Compound & Method & Remark & Result \\
\hline
In$_{x}$Al$_{1-x}$N (x = 0.3125)/In$_{x}$Al$_{1-x}$N (x = 0.25) heterostructure, strained to AlN (0001) & ML-HSE06+SOC & this method failed a lab check & valence band offset ΔE$_{v}$ (positive if lower in In$_{0.25}$Al$_{0.75}$N) 0.16 eV \\
In$_{0.3125}$Al$_{0.6875}$As$_{0.6875}$Sb$_{0.3125}$/InP heterostructure, strained to In$_{0.875}$Al$_{0.125}$As (001) & ML-HSE06+SOC & this method failed a lab check & valence band offset ΔE$_{v}$ (positive if lower in InP) 0.36 eV \\
ZnSe0.125Te0.875/MgS0.5Se0.0625Te0.4375 on Al0.375Ga0.625Sb(001) & ML-HSE06+SOC & this method failed a lab check & valence band offset ΔE$_{v}$ (positive if lower in MgS$_{0.5}$Se$_{0.0625}$Te$_{0.4375}$) 0.95 eV \\
In$_{x}$Al$_{1-x}$As (x = 0.625)/Al$_{x}$Ga$_{1-x}$Sb (x = 0.25) heterostructure, strained to GaSb (001) & ML-HSE06+SOC & this method failed a lab check & valence band offset ΔE$_{v}$ (positive if lower in Al$_{0.25}$Ga$_{0.75}$Sb) -0.56 eV \\
Si0.03125Ge0.96875/Zn0.8125Mg0.1875Se on In0.1875Ga0.8125As(110) & ML-HSE06+SOC & this method failed a lab check & valence band offset ΔE$_{v}$ (positive if lower in Zn$_{0.8125}$Mg$_{0.1875}$Se) 1.77 eV \\
Al0.0625Ga0.9375P/Si0.71875Ge0.21875Sn0.0625 on Al0.9375Ga0.0625P(001) & ML-HSE06+SOC & this method failed a lab check & valence band offset ΔE$_{v}$ (positive if lower in Si$_{0.71875}$Ge$_{0.21875}$Sn$_{0.0625}$) -0.70 eV \\
In0.625Al0.1875Ga0.1875Sb/Hg0.6875Cd0.3125Te on CdTe(001) & ML-HSE06+SOC & this method failed a lab check & valence band offset ΔE$_{v}$ (positive if lower in Hg$_{0.6875}$Cd$_{0.3125}$Te) 0.21 eV \\
In$_{0.1875}$Al$_{0.0625}$Ga$_{0.75}$As/In$_{0.4375}$Al$_{0.25}$Ga$_{0.3125}$As$_{0.125}$P$_{0.875}$ heterostructure, strained to Ge (110) & ML-HSE06+SOC & this method failed a lab check & valence band offset ΔE$_{v}$ (positive if lower in In$_{0.4375}$Al$_{0.25}$Ga$_{0.3125}$As$_{0.125}$P$_{0.875}$) 0.60 eV \\
GaSb/Al0.6875Ga0.3125As0.125P0.875 on GaP(001) & ML-HSE06+SOC & this method failed a lab check & valence band offset ΔE$_{v}$ (positive if lower in Al$_{0.6875}$Ga$_{0.3125}$As$_{0.125}$P$_{0.875}$) 2.07 eV \\
Si0.65625Ge0.21875Sn0.125/Zn0.5625Cd0.4375S0.9375Te0.0625 on Si0.25Ge0.75(110) & ML-HSE06+SOC & this method failed a lab check & valence band offset ΔE$_{v}$ (positive if lower in Zn$_{0.5625}$Cd$_{0.4375}$S$_{0.9375}$Te$_{0.0625}$) 1.46 eV \\
Ge/In0.3125Ga0.6875P on Si(001) & ML-HSE06+SOC & this method failed a lab check & valence band offset ΔE$_{v}$ (positive if lower in In$_{0.3125}$Ga$_{0.6875}$P) 1.06 eV \\
Ge$_{1-x}$Sn$_{x}$ (x = 0.03125)/Al$_{0.5}$Ga$_{0.5}$As$_{0.9375}$P$_{0.0625}$ heterostructure, strained to GaAs (001) & ML-HSE06+SOC & this method failed a lab check & valence band offset ΔE$_{v}$ (positive if lower in Al$_{0.5}$Ga$_{0.5}$As$_{0.9375}$P$_{0.0625}$) 1.00 eV \\
MgSe/In$_{0.25}$Al$_{0.75}$As$_{0.75}$P$_{0.25}$ heterostructure, strained to In$_{0.25}$Al$_{0.75}$As (001) & ML-HSE06+SOC & this method failed a lab check & valence band offset ΔE$_{v}$ (positive if lower in In$_{0.25}$Al$_{0.75}$As$_{0.75}$P$_{0.25}$) -1.49 eV \\
GaP$_{1-x}$Sb$_{x}$ (x = 0.6875)/GaAs$_{1-x}$Sb$_{x}$ (x = 0.1875) heterostructure, strained to GaAs (001) & ML-HSE06+SOC & this method failed a lab check & valence band offset ΔE$_{v}$ (positive if lower in GaAs$_{0.8125}$Sb$_{0.1875}$) 0.45 eV \\
In$_{0.25}$Al$_{0.4375}$Ga$_{0.3125}$N/In$_{0.1875}$Al$_{0.1875}$Ga$_{0.625}$N heterostructure, strained to AlN (0001) & ML-HSE06+SOC & this method failed a lab check & valence band offset ΔE$_{v}$ (positive if lower in In$_{0.1875}$Al$_{0.1875}$Ga$_{0.625}$N) -0.08 eV \\
Al$_{x}$Ga$_{1-x}$Sb (x = 0.9375)/In$_{0.3125}$Ga$_{0.6875}$P$_{0.125}$Sb$_{0.875}$ heterostructure, strained to GaAs$_{0.8125}$Sb$_{0.1875}$ (001) & ML-HSE06+SOC & this method failed a lab check & valence band offset ΔE$_{v}$ (positive if lower in In$_{0.3125}$Ga$_{0.6875}$P$_{0.125}$Sb$_{0.875}$) -0.39 eV \\